Surrogate-model predictions

At the estimated r2SCAN+rVV10 level, ScVO<sub>4</sub>(100) (I4<sub>1</sub>/amd) covered by Mo<sub>3</sub>Si(111) (Pm-3n) (remark: this method failed a lab check: work of separation) shows a work of separation of 1.76 J m-2.